Y(0001) on Ta2O5(110) (B-type pentoxide structure)
functional: ML-r2SCAN+rVV10
remark: this method failed a lab check
work of adhesion (at most twice the metal's surface energy): 2.23 J/m²

Mg(0001) on BaO(001) (rock salt structure)
functional: ML-r2SCAN+rVV10
remark: this method failed a lab check
work of adhesion (at most twice the metal's surface energy): 0.60 J/m²

Bi (0001)/Sr-terminated SrZrO₃ (101) (orthorhombic perovskite structure)
functional: ML-r2SCAN+rVV10
remark: this method failed a lab check
work of adhesion (at most twice the metal's surface energy): 0.388 J/m²

TiN(001) on ScPO4(100) (zircon structure)
functional: ML-r2SCAN+rVV10
remark: this method failed a lab check
work of adhesion (at most twice the metal's surface energy): 0.72 J/m²

NiAl (110)/Al₂SiO₅ (001) (andalusite structure)
functional: ML-r2SCAN+rVV10
remark: this method failed a lab check
work of adhesion (at most twice the metal's surface energy): 0.95 J/m²

Bi (0001)/CaCO₃ (10−14) (calcite structure)
functional: ML-r2SCAN+rVV10
remark: this method failed a lab check
work of adhesion (at most twice the metal's surface energy): 0.274 J/m²

Sn(100) on LiGaO2(100) (β-NaFeO2 structure)
functional: ML-r2SCAN+rVV10
remark: this method failed a lab check
work of adhesion (at most twice the metal's surface energy): 1.08 J/m²

Bi (0001)/Sr-terminated SrHfO₃ (010) (orthorhombic perovskite structure)
functional: ML-r2SCAN+rVV10
remark: this method failed a lab check
work of adhesion (at most twice the metal's surface energy): 0.385 J/m²